Machine-learned estimates follow: all values approximate what the named method would give, and none is a calculation or measurement. Some random noise has been added.

The surrogate r2SCAN+rVV10 functional places the relaxed film-substrate work of separation for rutile-type TiO2 (110) coated with Cu (111), with S at a dose of 3.9e14 cm^-2 at the boundary (remark: this method failed a lab check: a work of adhesion's change between two substrates) at about 0.60 J/m2.
[surrogate DFT-HSE06] The association energy (energy released on pairing) for neutral pair from neutral constituents for Ca on Zr's site next to Cr on Zr's site in monoclinic ZrO2 (P21/c) is 1.3 eV.
Going by surrogate DFT-HSE06, the binding energy for neutral defects (isolated defects minus complex) for the Sn_Ti–P_O pair in anatase (TiO₂) should be 0.26 eV.
For reference, the surrogate DFT-HSE06 association energy for neutral defects (isolated defects minus complex) for Re_In-Na_i in zinc-blende indium monophosphide is about 0.01 eV.
Using surrogate DFT-HSE06, we find that the pairing energy (neutral defects, isolated defects minus complex) for In_Ge-Cr_Si in zinc blende SiGe (F-43m, cubic, chemically ordered alloy) is 0.2 eV.
[surrogate DFT-HSE06] The E_bind for neutral defects (energy released on pairing) for the (C_{i}–Cr_{i}) defect complex in Si-I is 1.4 eV.
Applied to a single O interstitial trapped by a monovacancy with four In substituted in its first shell in diamond cubic Si (Fd-3m), surrogate DFT-HSE06 gives the trap binding energy (last interstitial only, all species neutral, positive if trapped) as about 1.4 eV.
The surrogate DFT-HSE06 value of the binding energy (energy cost of separating the pair) for neutral pair from neutral constituents for H_Si–Ag_i in zinc-blende Si0.5Ge0.5 (F-43m, No. 216, an ordered alloy) is 2.6 eV.
Q: What is the surrogate DFT-HSE06 capture energy (drop in energy on adding one neutral interstitial to the neutral cluster) for one Co atom in an interstitial position attached to the dopant-decorated vacancy Sb2V in diamond cubic Si (Fd-3m)? A: 3.0 eV.
